Crystal	Symmetry	Case	Theory	Remark	Midgap formation energy [eV]
tetragonal Mg$_2$SnSiP$_4$	I-4, #82	Li replacing Mg (Li$_\text{Mg}$), in the growth environment that most promotes this defect	ML-r2SCAN with HSE06 band edges	further charges may be stable	0.65
rhombohedral AlF$_3$	R-3c, #167	S replacing F (S$_\text{F}$), in the growth environment that most promotes this defect	ML-r2SCAN with HSE06 band edges	further charges may be stable	3.06
monoclinic BiIn$_3$S$_4$	Cc, #9	As replacing S (As$_\text{S}$), in the growth environment that most promotes this defect	ML-r2SCAN+rVV10 with HSE06 band edges	further charges may be stable	0.78
Ca2Sn	Pnma	interstitial H, in the growth that favours it most	ML-r2SCAN with HSE06 band edges	further charges may be stable	0.57
P2S3	C2/m	C on P's site, in the growth that favours it most	ML-r2SCAN+rVV10 with HSE06 band edges	further charges may be stable	1.62
La2S3	P-1	Ca on La's site, in the growth that favours it most	ML-r2SCAN with HSE06 band edges	further charges may be stable	0.37
trigonal Y$_2$O$_2$S	P-3m1, #164	antisite O on the S sublattice (O$_\text{S}$), in the growth environment that most promotes this defect	ML-r2SCAN with HSE06 band edges	further charges may be stable	1.04
MgCdSe2	I-42d	Mg on Cd's site, in the growth that favours it most	ML-r2SCAN with HSE06 band edges	further charges may be stable	0.01